{"compound": "tetragonal Sc3Sb2", "space_group": "P4/nmm", "system": "Sc–Sb antisite pair, charge: 0", "method": "ML-r2SCAN", "site-exchange energy for two neighboring atoms [eV]": 3.92}
{"compound": "monoclinic Ga4GeO8", "space_group": "C2/m", "system": "Ga–Ge antisite pair, charge: 0", "method": "ML-r2SCAN", "site-exchange energy for two neighboring atoms [eV]": 0.30}
{"compound": "cubic Na3SmSb2", "space_group": "Ia-3", "system": "Sm–Na antisite pair, charge: 0", "method": "ML-r2SCAN", "site-exchange energy for two neighboring atoms [eV]": 1.01}
{"compound": "trigonal SnMo2O8", "space_group": "P-31c", "system": "Sn–Mo antisite pair, charge: 0", "method": "ML-r2SCAN+rVV10", "site-exchange energy for two neighboring atoms [eV]": 3.38}
{"compound": "HfZn12", "space_group": "I4/mmm", "system": "Zn and Hf on each other's sites, charge: 0", "method": "ML-r2SCAN", "site-exchange energy for two neighboring atoms [eV]": 2.31}
{"compound": "PbFCl-type lanthanum sulfofluoride", "system": "F–S antisite pair, charge: 0", "method": "ML-r2SCAN", "site-exchange energy for two neighboring atoms [eV]": 2.09}
{"compound": "tetragonal ScTiGa2", "space_group": "P4/mmm", "system": "Ti–Ga antisite pair, charge: 0", "method": "ML-r2SCAN", "site-exchange energy for two neighboring atoms [eV]": 1.37}
{"compound": "cubic Ta2CrMn", "space_group": "Fm-3m", "system": "Cr–Mn antisite pair, charge: 0", "method": "ML-r2SCAN", "site-exchange energy for two neighboring atoms [eV]": 0.11}
{"compound": "monoclinic CoRh6Pt2", "space_group": "C2/m", "system": "Co–Rh antisite pair, charge: 0", "method": "ML-r2SCAN", "site-exchange energy for two neighboring atoms [eV]": -0.07}
{"compound": "cubic Sr11Ga3Al4", "space_group": "Fm-3m", "system": "Al–Ga antisite pair, charge: 0", "method": "ML-r2SCAN", "site-exchange energy for two neighboring atoms [eV]": 0.35}
{"compound": "Sr2Mg3S5", "space_group": "I4/mmm", "system": "Mg and Sr on each other's sites, charge: 0", "method": "ML-r2SCAN+rVV10", "site-exchange energy for two neighboring atoms [eV]": 1.06}
{"compound": "orthorhombic Sr3Ga2Si2", "space_group": "Immm", "system": "Ga–Si antisite pair, charge: 0", "method": "ML-r2SCAN", "site-exchange energy for two neighboring atoms [eV]": 0.33}
{"compound": "ZrAg5", "space_group": "P6/mmm", "system": "Ag and Zr on each other's sites, charge: 0", "method": "ML-r2SCAN", "site-exchange energy for two neighboring atoms [eV]": 0.89}
{"compound": "hexagonal MoAuGa", "space_group": "P-62m", "system": "Au–Ga antisite pair, charge: 0", "method": "ML-r2SCAN", "site-exchange energy for two neighboring atoms [eV]": 0.42}
{"compound": "monoclinic La9Lu7TiO26", "space_group": "P21", "system": "Lu–La antisite pair, charge: 0", "method": "ML-r2SCAN", "site-exchange energy for two neighboring atoms [eV]": 0.29}
{"compound": "cubic Na3NbO4 (trisodium niobate)", "space_group": "I-43m", "system": "Na–Nb antisite pair, charge: 0", "method": "ML-r2SCAN", "site-exchange energy for two neighboring atoms [eV]": 2.68}
{"compound": "orthorhombic ZrFeSi", "space_group": "Pnma", "system": "Fe–Si antisite pair, charge: 0", "method": "ML-r2SCAN", "site-exchange energy for two neighboring atoms [eV]": 2.61}
{"compound": "Nb4CrMn2Be6", "space_group": "Cmme", "system": "Nb and Mn on each other's sites, charge: 0", "method": "ML-r2SCAN", "site-exchange energy for two neighboring atoms [eV]": 0.42}
{"compound": "Ta3Sn", "space_group": "Pm-3n", "system": "Sn and Ta on each other's sites, charge: 0", "method": "ML-r2SCAN", "site-exchange energy for two neighboring atoms [eV]": 0.51}
{"compound": "cubic ordered AcCd0.5Zn0.5", "space_group": "Fm-3m", "system": "Zn–Ac antisite pair, charge: 0", "method": "ML-r2SCAN", "site-exchange energy for two neighboring atoms [eV]": 1.82}
{"compound": "Ca3Pt2Zn2Si4", "space_group": "Immm", "system": "Si and Pt on each other's sites, charge: 0", "method": "ML-r2SCAN", "site-exchange energy for two neighboring atoms [eV]": 0.36}
{"compound": "Tl9LaSe6", "space_group": "I4/m", "system": "La and Tl on each other's sites, charge: 0", "method": "ML-r2SCAN+rVV10", "site-exchange energy for two neighboring atoms [eV]": 0.43}
{"compound": "orthorhombic SrGd2O4", "space_group": "Pnma", "system": "Gd–Sr antisite pair, charge: 0", "method": "ML-r2SCAN", "site-exchange energy for two neighboring atoms [eV]": 1.09}
{"compound": "trigonal MoIr", "space_group": "P-31m", "system": "Mo–Ir antisite pair, charge: 0", "method": "ML-r2SCAN", "site-exchange energy for two neighboring atoms [eV]": 1.06}
{"compound": "tetragonal Ta15AlFe3As3Pt15", "space_group": "P4/mmm", "system": "Pt–As antisite pair, charge: 0", "method": "ML-r2SCAN", "site-exchange energy for two neighboring atoms [eV]": 0.84}
{"compound": "rhombohedral AgTe11W4", "space_group": "R3m", "system": "W–Te antisite pair, charge: 0", "method": "ML-r2SCAN", "site-exchange energy for two neighboring atoms [eV]": 4.95}
{"compound": "tetragonal BaZn2Fe2", "space_group": "P4/nmm", "system": "Fe–Zn antisite pair, charge: 0", "method": "ML-r2SCAN", "site-exchange energy for two neighboring atoms [eV]": 0.25}
{"compound": "Y6WO12", "space_group": "I4/m", "system": "Y and W on each other's sites, charge: 0", "method": "ML-r2SCAN", "site-exchange energy for two neighboring atoms [eV]": 1.82}
{"compound": "monoclinic OsAsSe", "space_group": "P21/c", "system": "Os–As antisite pair, charge: 0", "method": "ML-r2SCAN", "site-exchange energy for two neighboring atoms [eV]": 4.89}
{"compound": "orthorhombic Mg2AlGe", "space_group": "Cmce", "system": "Ge–Mg antisite pair, charge: 0", "method": "ML-r2SCAN", "site-exchange energy for two neighboring atoms [eV]": 1.77}
{"compound": "orthorhombic AlMo", "space_group": "Cmmm", "system": "Mo–Al antisite pair, charge: 0", "method": "ML-r2SCAN", "site-exchange energy for two neighboring atoms [eV]": 1.70}
{"compound": "trigonal Sc2MgIr3", "space_group": "P-3m1", "system": "Mg–Ir antisite pair, charge: 0", "method": "ML-r2SCAN", "site-exchange energy for two neighboring atoms [eV]": 1.75}